Within ML-r2SCAN+rVV10, the NbSeS homobilayer (remark: this method failed a lab check) is found to have a work of separation of 0.370 J/m².